Surrogate-model predictions

According to ML-estimated r2SCAN+rVV10, the AlF₃(112̄0)/Cu₃Au(111) interface (remark: this method failed a lab check: a work of adhesion's change between two substrates) has a separation work of 0.3 J m-2.

At the ML-estimated r2SCAN+rVV10 level, cubic CsH(100) with a cubic V₃Si(110) overlayer (remark: this method failed a lab check: work of separation) shows an ideal work of separation (W_sep) of 1.02 J m-2.

At the ML-estimated r2SCAN+rVV10 level, trigonal Sb₂Te(0001) with a cubic Mo(100) overlayer shows an ideal work of separation (W_sep) of 2.74 J m-2.

According to ML-estimated r2SCAN+rVV10, Cmcm LaRh(010) on Pm-3m TbHg(100) has an ideal work of separation (W_sep) of 2.03 J m-2.

At the ML-estimated r2SCAN+rVV10 level, the Mo₂N(001)/Hf(0001) interface (remark: this method has passed no lab check, and failed one on pairs that react) shows a separation work of 4.36 J m-2.

At the ML-estimated r2SCAN+rVV10 level, cubic InP(100) with a tetragonal V₈N(110) overlayer (remark: this method failed a lab check: work of separation) shows an ideal work of separation (W_sep) of 3.81 J m-2.

At the ML-estimated r2SCAN+rVV10 level, Fm-3m Fe3Al(100) on Pm-3m NbIr3(110) shows an ideal work of separation (W_sep) of 5.67 J m-2.

According to ML-estimated r2SCAN+rVV10, hexagonal TaB₂(101̄1) with a monoclinic Ir₄Si₅(001) overlayer has an ideal work of separation (W_sep) of 2.84 J m-2.